Machine-learning estimates, not calculations

SiC in F-43m, vacancy-mediated N diffusion on the C sublattice, 3C, singly negative
functional: ML-predicted HSE06
migration barrier: 3.86 eV